Estimates for ideal, clean interfaces

Compound; Theory; Remark; W_sep [J/m²]
film of hexagonal NbSi2(10-10) on orthorhombic Sc2Te3(001); ML-predicted r2SCAN+rVV10; this method failed a lab check: work of separation; 1.4
film of tetragonal Ti2N(110) on cubic VTc(100); ML-predicted r2SCAN+rVV10; -; 5.9
Pm-3m TiIr3(100) on P63mc ZnO(11-20); ML-predicted r2SCAN+rVV10; this method failed a lab check: work of separation; 3.2
film of cubic Ir(111) on monoclinic Ni3Sn4(001); ML-predicted r2SCAN+rVV10; -; 3.5
film of cubic HfO2(110) on orthorhombic V2MoO8(010); ML-predicted r2SCAN+rVV10; -; 1.8
P4/mmm PdHg(101) on Pnma AlO2H(100); ML-predicted r2SCAN+rVV10; this method failed a lab check: work of separation; 0.4
C2/m Nb2Se(001) on Imm2 Cu2GeTe3(010); ML-predicted r2SCAN+rVV10; -; 0.6
R-3m MoB2(10-14) on P63/mcm Ti5Si3(10-10); ML-predicted r2SCAN+rVV10; -; 4
R-3m Bi2GeTe4(0001) on F-43m BeSe(111)A; ML-predicted r2SCAN+rVV10; -; 0.3
film of orthorhombic IrGe(011) on cubic RbF(100); ML-predicted r2SCAN+rVV10; this method failed a lab check: work of separation; 0.5
film of rhombohedral RbLuO2(0001) on orthorhombic CaPtO3(001); ML-predicted r2SCAN+rVV10; -; 1
MgF2(101) (rutile type)/Cu3Au(111) interface; ML-predicted r2SCAN+rVV10; this method failed a lab check: a work of adhesion's change between two substrates; 0.6
film of tetragonal CaHCl(001) on rhombohedral RbLaSe2(11-20); ML-predicted r2SCAN+rVV10; -; 0.2
film of orthorhombic NaAlF4(010) on rhombohedral NaNO3(10-11); ML-predicted r2SCAN+rVV10; -; 0.4
film of orthorhombic FeAl3Si2(110) on cubic YZn(110); ML-predicted r2SCAN+rVV10; -; 2.5
film of TiSi2(010) (Cmcm) on cubic HfN(100); ML-predicted r2SCAN+rVV10; -; 2.6